Learned estimates of DFT results for possibly hypothetical materials (not simulated directly):

Compound	Space group	Method	Result
tetragonal Sr$_2$Th$_2$Zn$_3$NiB$_2$	I-4	ML-r²SCAN	interband part of Im ε(ω) at a photon energy of 5 eV 5.16
trigonal Ti$_4$GaCo$_6$Pt	P-3m1	ML-r²SCAN	absorptance averaged over the solar spectrum in the opaque limit 45.1 %